Neural-network predictions for known or invented materials (not calculations):

According to ML-r2SCAN+rVV10, the LiTaCl₆ bilayer (remark: this method failed a lab check) has an energy per unit area required to separate the layers of 0.212 J/m².

According to ML-r2SCAN+rVV10, the Li₂BrF(H₂O) bilayer (remark: this method failed a lab check) has an energy per unit area required to separate the layers of 0.468 J/m².

At the ML-r2SCAN+rVV10 level, the LiPtPO₃F(OBr) bilayer (remark: this method failed a lab check) shows an energy per unit area required to separate the layers of 0.280 J/m².

At the ML-r2SCAN+rVV10 level, the NbPd₂Se₃ bilayer (remark: this method failed a lab check) shows an energy per unit area required to separate the layers of 0.380 J/m².

At the ML-r2SCAN+rVV10 level, the NbS₂Se₂ bilayer (remark: this method failed a lab check) shows an energy per unit area required to separate the layers of 0.285 J/m².

According to ML-r2SCAN+rVV10, the LiNb₂Se₄ bilayer (remark: this method failed a lab check) has an energy per unit area required to separate the layers of 0.383 J/m².

At the ML-r2SCAN+rVV10 level, the NbI₂ bilayer (remark: this method failed a lab check) shows an energy per unit area required to separate the layers of 0.240 J/m².

At the ML-r2SCAN+rVV10 level, the Bi₂TlBr₄ bilayer (remark: this method failed a lab check) shows an energy per unit area required to separate the layers of 0.229 J/m².

According to ML-r2SCAN+rVV10, the InOCl bilayer (remark: this method failed a lab check) has an energy per unit area required to separate the layers of 0.211 J/m².

According to ML-r2SCAN+rVV10, the Hf₃Se₂ bilayer (remark: this method failed a lab check) has an energy per unit area required to separate the layers of 0.502 J/m².

At the ML-r2SCAN+rVV10 level, bilayer AlO(OH) (remark: this method failed a lab check) shows an energy per unit area required to separate the layers of 0.931 J/m².

According to ML-r2SCAN+rVV10, the CrCuH₂Te₆ bilayer (remark: this method failed a lab check) has an energy per unit area required to separate the layers of 0.362 J/m².

According to ML-r2SCAN+rVV10, bilayer MnS2 (remark: this method failed a lab check) has an energy per unit area required to separate the layers of 0.301 J/m².

At the ML-r2SCAN+rVV10 level, the HfTeS bilayer (remark: this method failed a lab check) shows an energy per unit area required to separate the layers of 0.278 J/m².

At the ML-r2SCAN+rVV10 level, the NbPdS₅ bilayer (remark: this method failed a lab check) shows an energy per unit area required to separate the layers of 0.346 J/m².

According to ML-r2SCAN+rVV10, bilayer HgAl2Se4 (remark: this method failed a lab check) has an energy per unit area required to separate the layers of 0.289 J/m².

At the ML-r2SCAN+rVV10 level, the IrNiTe₄ bilayer (remark: this method failed a lab check) shows an energy per unit area required to separate the layers of 0.747 J/m².

According to ML-r2SCAN+rVV10, the Hg₃BiSe₄Co bilayer (remark: this method failed a lab check) has an energy per unit area required to separate the layers of 0.383 J/m².

At the ML-r2SCAN+rVV10 level, the Nb₃Br₈ bilayer (remark: this method failed a lab check) shows an energy per unit area required to separate the layers of 0.235 J/m².

At the ML-r2SCAN+rVV10 level, the CrP₂Te₇ bilayer (remark: this method failed a lab check) shows an energy per unit area required to separate the layers of 0.312 J/m².

At the ML-r2SCAN+rVV10 level, the SrHI bilayer (remark: this method failed a lab check) shows an energy per unit area required to separate the layers of 0.251 J/m².

According to ML-r2SCAN+rVV10, the Ta₂NiTe₆ bilayer (remark: this method failed a lab check) has an energy per unit area required to separate the layers of 0.350 J/m².

At the ML-r2SCAN+rVV10 level, the Bi₂LiS₄ bilayer (remark: this method failed a lab check) shows an energy per unit area required to separate the layers of 0.362 J/m².

At the ML-r2SCAN+rVV10 level, bilayer Tl2Si4O11 (remark: this method failed a lab check) shows an energy per unit area required to separate the layers of 0.339 J/m².